Estimated by a model fitted to DFT

[estimated r²SCAN+rVV10] Ibam Ba2ZnBi2(110) on I4/m Ga2Te5(100): work of separation = 0.84 J/m2
[estimated r²SCAN+rVV10] CaO(100) [Fm-3m] with a PdGa(100) [P213] overlayer (remark: this method failed a lab check: work of separation): work of separation = 1.18 J/m2
[estimated r²SCAN+rVV10] rock salt-structured KCl(001)/Ca(111) interface (remark: this method failed a lab check: a work of adhesion's change between two substrates): work of separation = 0.22 J/m2
[estimated r²SCAN+rVV10] Cu3Sn(001) [Pmmn] with an Al(110) [Fm-3m] overlayer: work of separation = 1.78 J/m2